Machine-learning estimates for real and hypothetical materials.

tetragonal ClCrSe(001) surface in I41/a; ML-r2SCAN+rVV10; ionization potential (IP): 6.37 eV
trigonal Cr5Te16TlV15(10-10) surface in P3m1; ML-r²SCAN; electron work function: 4.38 eV
Hg3SF4 in P21; ML-r2SCAN+rVV10; K0: 33.6 GPa
triclinic Ho2S2SnSrTe4 in P1; ML-HSE06 (remark: 4f levels left out); predicted bandgap: 0.82 eV